Estimates, from a fitted model

Columns: ML-estimated band gap [eV]; ML-estimated incompressibility [GPa]; ML-estimated Debye temperature [K]; ML-estimated tensile modulus [GPa]
Rb₃Ag(WO₄)₂: 3.7 37.2 196 36.1
Tl₂CdSn₀.₂Si₀.₈Te₄: 0.9 21.6 126 26.4
SrAgSb₃As₃P: 0.62 43.8 212 54
SrZnGeTe₄: 0.9 27.6 173 36.1
CrP₅: 0.04 83 490 155
CsPb₂Br₃.₄₉Cl₁.₅₁: 3.8 14.2 118 19.6
Sr₁.₇₅Ca₀.₂₅LaSbO₆: 4.1 128 427 155
KAgZrSe₃: 1.2 35.1 187 45.1